Estimates, from a fitted model

Columns: ML-estimated Debye temperature [K]; ML-estimated volume per atom [Å³]; ML-estimated bulk modulus [gigapascals]; ML-estimated formation enthalpy [eV/at.]
Sn₀.₉₆Ta₀.₀₄O₂: 549 11.85 211 -2.04
SnGa₅Fe₆: 368 14.21 129 -0.16
Sr₂Hf: 147 40.8 20.6 0.10
LaCd₃Ru₄N₁₂: 411 11.97 173 0.11
CoZn₂InS₄: 292 20.8 66 -0.77
CeCo3O2: 373 12.38 161 -1.52
Co₂Hg₂O₇: 226 13.01 69 -0.61
C6GeH11O [P-1]: 246 9.80 8.4 -0.17
K₃NbSe₄: 156 32.5 17.1 -1.25
ScB₂Ni₂: 544 10.56 187 -0.63
ZrCoP: 529 13.98 188 -1.19
Mo₄.₇Re₀.₃Si₃: 533 14.18 247 -0.38
cubic Sb₂Pt₃S₂ [I2₁3]: 154 19.93 87 -0.44
CsSiOP: 219 24.6 27.2 -1.53
orthorhombic OsBr₄ [Cmmm]: 121 29.1 13.2 -0.31
LaScB₄: 735 12.13 155 -0.77
NiHg₂: 178 18.47 85 -0.03
Sc3Re7: 282 16.89 240 -0.29
RbPrOs₂O₆: 350 13.30 152 -1.91
Mn4Mo4C: 436 12.52 221 -0.11
Tm₄PtPd: 192 23.5 86 -0.90
Nb₆In₅: 315 19.64 130 -0.12
CaBe2Sb2: 320 21.7 57 -0.43
Rh₄Ho₅: 218 20.9 99 -0.82
Mg₀.₄₂Ni₀.₅₈Fe₂O₄: 550 10.45 179 -1.83
CeIn₃O: 201 22.4 70 -1.18
HoGaCu₄: 331 14.53 114 -0.33
Mo₄Si₂₀Sb: 643 14.89 151 -0.22
ZrInY2 [Fm-3m]: 250 26.8 61 -0.39
YbAg₂Si₂: 273 18.45 92 -0.36
CaSn₂Ni: 255 21.9 66 -0.52
Ba0.89Ir4P11.98As0.02: 395 16.37 164 -0.75